Learned estimates of DFT results for materials that may not exist (not simulated directly).

ML-r2SCAN with HSE06 band edges gives a TiSe/Ge(110) Schottky junction (remark: this method failed a lab check) a Schottky barrier height for electrons of 0.63 eV.
ML-r²SCAN gives Ho2CuO4 in I4/mmm an electronic part of the relative permittivity at the r²SCAN level of 5.41.
ML-r²SCAN predicts that SbO2(OH)·H2O in Pc has an optical permittivity ε_opt of 3.16.
an ML model of a dielectric-dependent hybrid with spin–orbit coupling predicts that the Sr0.5Pb0.5Hf0.25Ge0.75O3/YAl0.75In0.25O3 heterojunction on Sr0.5Pb0.5Hf0.25Ge0.75O3(001) (remark: this method failed a lab check) has a valence band lineup (Sr0.5Pb0.5Hf0.25Ge0.75O3 measured from YAl0.75In0.25O3) of 0.91 eV.
ML-r²SCAN predicts that an amorphous SiO2/HfO2 stack with an oxide layer whose cations are 50% molybdenum and 50% samarium (remark: a learned potential made the glass; this method failed a lab check; the HfO2 is largely crystalline) has a threshold voltage shift of -0.318 V.
ML-r2SCAN+rVV10 predicts that melt-quenched amorphous ITZO (Zn:In:Sn = 47:36:17) (remark: a learned potential made the glass) has a modulus of elasticity of 107 GPa.
ML-HSE gives AcGdZn2As2O2 in P4mm an estimated bandgap energy of 1.44 eV.
ML-HSE predicts that Ca2CdAsP in Cmc21 has an estimated bandgap energy of 1.69 eV.